Properties predicted by machine learning for known or invented materials (not calculations):

## Bi2Al4O9 (Pbam), Br on O's site, in the growth that favours it most
ML-r2SCAN with HSE06 band edges results
remark: further charges may be stable
energy of defect formation with the Fermi level at the gap centre: 2.3 eV

## cubic Li2ZnSn (F-43m)
ML-DFT (r2SCAN) results
predicted energy gap: 0.0 eV

## trigonal HfSeS (P3m1)
ML-r2SCAN+rVV10 results
remark: without LO-TO splitting
maximum zone-center phonon frequency (no LO-TO splitting): 296 cm-1

## cubic Ra6ScO8 (Fm-3m)
ML-DFT (r2SCAN) results
K0: 69 GPa

## monoclinic Y4ZnPTe2 (P2/m), (102) slab
ML-DFT (r2SCAN) results
electron work function: 3.4 eV

## tetragonal TlAu4Te3 (P4/mmm), (113) slab
ML-DFT (r2SCAN) results
surface energy σ: 0.2 J/m2

## NiAl (110)/1L SnS junction
ML-r2SCAN+rVV10 with HSE06 band edges results
remark: this method failed a lab check
n-type Schottky barrier height: 1.0 eV

## glassy Ga0.35Sb0.18Te0.25Se0.22
ML-r2SCAN with HSE06's shift results
remark: a learned potential made the glass; this method failed a lab check
predicted Tauc band gap: 0.9 eV

## Tl2ZnTe2 (P63)
ML-r2SCAN+rVV10 results
predicted energy gap: 1.1 eV

## Ti2ThSi2 (P4/mbm), (211) surface
ML-DFT (r2SCAN) results
electron work function: 3.6 eV

## orthorhombic Na4LaMoClO11 (Pbcn)
ML-hybrid DFT (HSE06) results
predicted energy gap: 4.4 eV

## vanadium in molybdenum at 850 K
ML-DFT (r2SCAN) results
free energy of solute segregation to grain boundaries: 0.0 eV

## Al0.125Ga0.875As0.75P0.25/AlP on In0.3125Al0.6875P(001)
ML-HSE06 + SOC results
remark: this method failed a lab check
hole barrier from Al0.125Ga0.875As0.75P0.25 into AlP: 0.8 eV

## trigonal In2SnO2 (P-3)
ML-r2SCAN+rVV10 results
formation energy: -1.2 eV/atom

## monoclinic TaTeIn (C2/m)
ML-DFT (r2SCAN) results
formation energy: -0.2 eV/atom

## orthorhombic SrCuV2O7 (Pnma)
ML-hybrid DFT (HSE06) results
predicted energy gap: 3.8 eV